Values estimated by a neural network for materials that may not exist

With ML-r²SCAN, we obtain for Sn₄In₂Mg₅ (space group P2/m, monoclinic) a predicted band gap of 0.00 eV.
With ML-r²SCAN+rVV10, we obtain for Fd-3m NdMg2(110) on P6/mmm LaZn5(11-21) (remark: this method failed a lab check) a work of separation of 2.11 J/m².
Calculations on the GaAs–Al₀.₆₂₅Ga₀.₃₇₅As₀.₇₅P₀.₂₅ heterointerface, strained to InP (110) with ML-HSE06+SOC (remark: this method failed a lab check) yield a hole barrier from the first layer into the second of 0.38 eV.
Calculations on a (131̄)-oriented surface of Pb₃Po₂I₂ (space group C2/m, monoclinic) with ML-r²SCAN+rVV10 yield an ionization energy of 5.04 eV.
With ML-r²SCAN, we obtain for ZrNi on InAlP2(001) an interface energy of -0.57 J/m².
With ML-r²SCAN+D3, we obtain for a-S₀.₅Ge₀.₄₁Te₀.₀₉ (remark: a learned potential made the glass) a formation energy of -0.19 eV/atom.
Calculations on C12H14P2O6 (space group P-1) with ML-r²SCAN+rVV10 yield a shear modulus of 6.3 GPa.
With ML-r²SCAN, we obtain for SnCu₆Sc₃La₂ (space group R3m, rhombohedral) a formation energy of -0.27 eV/atom.